Rough figures, taken from calculations and perturbed at random.

The approximate r²SCAN prediction for the migration barrier (along [1 0 1]) of interstitial titanium diffusion in ZrO2 (P21/c, no. 14, monoclinic, net charge +4) is 2.00 eV.
Approximate HSE06 predicts the top of the highest hop in which the guest moves for Ga migration by the vacancy mechanism in YOF (R-3m, rhombohedral, on Y's site, paired with a vacancy of Y, charge -3) to be 2.07 eV.
For reference, the approximate r²SCAN (VASP, relaxed) shift of the electron barrier for substitutional Se on Si site 8 (7 Ti and 3 Si neighbors) in the film of the amorphous Ti0.50Si0.50/Si contact (sample 17) is about 0.0 eV.
Entry for oxygen incorporated on the nitrogen sublattice complexed with carbon incorporated on the nitrogen sublattice in BN (F-43m, no. 216): approximate HSE06 transition level above valence band (+1/0) = 0.16 eV.
The short answer is that the approximate PBE0 transition level above valence band (+1/0) for hydrogen in an interstitial position complexed with a missing silicon atom in ZrSiO4 (I41/amd, no. 141) (remark: the host may rearrange around v_Si–H_i(+1); the host may rearrange around v_Si–H_i(0)) is about 2.5 eV.
The electron barrier obtained with approximate r²SCAN with HSE06 band edges for diamond(001) covered by YIn3 (remark: this method failed its lab check) is about 3.85 eV.
Result for substitutional Sb on Si site 4 (3 Ti and 3 Si neighbors) in layer 2 of the a-Ti0.50Si0.50/Si interface (sample 17), approximate r²SCAN (VASP, relaxed) level, shift of the electron barrier: -0.2 eV.
